# Properties predicted by machine learning for materials that may not exist (not calculations)

We ran ML-r2SCAN with HSE06 band edges on the point defect $\mathrm{Y_{Sr}}$ in strontium orthosilicate (P2$_1$/c) (under the most favorable growth conditions for the defect) (remark: further charges may be stable) and found that its formation energy (E$_F$ = E$_g$/2) is -0.64 eV.
We ran ML-r2SCAN with HSE06 band edges on the point defect $\mathrm{V_{Lu}}$ in CuLuTeS (Cc) (under the most favorable growth conditions for the defect) (remark: further charges may be stable) and found that its formation energy (E$_F$ = E$_g$/2) is 0.98 eV.
We ran ML-r2SCAN with HSE06 band edges on the point defect $\mathrm{Al_{Hf}}$ in hafnium dioxide (Pbca) (under the most favorable growth conditions for the defect) (remark: further charges may be stable) and found that its formation energy (E$_F$ = E$_g$/2) is 1.17 eV.
We ran ML-r2SCAN with HSE06 band edges on the point defect $\mathrm{Sr_{Cs}}$ in CsLiCdP$_2$O$_7$ (Pmc2$_1$) (under the most favorable growth conditions for the defect) (remark: further charges may be stable) and found that its formation energy (E$_F$ = E$_g$/2) is 0.62 eV.
When Hg vacancy in HgMgTe2 (Pc) (in the growth that favours it most) is calculated with ML-r2SCAN+rVV10 with HSE06 band edges (remark: further charges may be stable), the formation energy (E$_F$ = E$_g$/2) is 1.26 eV.
When the point defect $\mathrm{V_{Mg}}$ in AgMgPSe$_4$ (P-1) (under the most favorable growth conditions for the defect) is calculated with ML-r2SCAN with HSE06 band edges (remark: further charges may be stable), the formation energy (E$_F$ = E$_g$/2) is 0.29 eV.
We ran ML-r2SCAN with HSE06 band edges on the point defect $\mathrm{O_{P}}$ in orthorhombic cadmium diphosphide (under the most favorable growth conditions for the defect) (remark: further charges may be stable) and found that its formation energy (E$_F$ = E$_g$/2) is 2.25 eV.
We ran an ML model of the study of a defect (r2SCAN+rVV10, against HSE06's band edges) on the point defect $\mathrm{C_{i}}$ in CdSiAsP (I2$_1$2$_1$2$_1$) (remark: further charges may be stable) and found that its formation energy of the defect with the Fermi level at mid-gap, under growth conditions that favour it is 3.83 eV.
When Cu on Se's site in LuTaSe4 (P2/c) (in the growth that favours it most) is calculated with ML-r2SCAN with HSE06 band edges (remark: further charges may be stable), the formation energy (E$_F$ = E$_g$/2) is 1.74 eV.
We ran ML-r2SCAN with HSE06 band edges on the point defect $\mathrm{H_{i}}$ in Mg$_2$Sn$_2$AsP$_3$ (C2) (under the most favorable growth conditions for the defect) (remark: further charges may be stable) and found that its formation energy (E$_F$ = E$_g$/2) is 1.36 eV.
When the point defect $\mathrm{As_{S}}$ in boron monosulfide (R-3m) (under the most favorable growth conditions for the defect) is calculated with ML-r2SCAN+rVV10 with HSE06 band edges (remark: further charges may be stable), the formation energy (E$_F$ = E$_g$/2) is 0.72 eV.
When the point defect $\mathrm{V_{Dy}}$ in DyInTe$_3$ (Cmc2$_1$) (under the most favorable growth conditions for the defect) is calculated with ML-r2SCAN+rVV10 with HSE06 band edges (remark: further charges may be stable), the formation energy (E$_F$ = E$_g$/2) is 1.44 eV.